{"compound": "Sc₃B₃N", "space_group": "#63", "method": "ML-r²SCAN", "Young's modulus E [GPa]": 320}
{"compound": "Na₄O₃", "space_group": "#221", "method": "ML-r²SCAN", "Young's modulus E [GPa]": 70}
{"compound": "VTc3Ru4C8", "space_group": "Immm", "method": "ML-r²SCAN", "Young's modulus E [GPa]": 518}
{"compound": "Na₄Ge₂Se₅", "space_group": "#2", "method": "ML-r2SCAN+rVV10", "Young's modulus E [GPa]": 40.6}
{"compound": "Sr₂SbO₄F", "space_group": "#9", "method": "ML-r²SCAN", "Young's modulus E [GPa]": 103}
{"compound": "In₂MgTe₂S₂", "space_group": "#164", "method": "ML-r2SCAN+rVV10", "Young's modulus E [GPa]": 36.7}
{"compound": "GdYAg2As4", "space_group": "P4/nmm", "method": "ML-r²SCAN", "Young's modulus E [GPa]": 110}
{"compound": "CuCr₅As₁₂", "space_group": "#2", "method": "ML-r²SCAN", "Young's modulus E [GPa]": 159}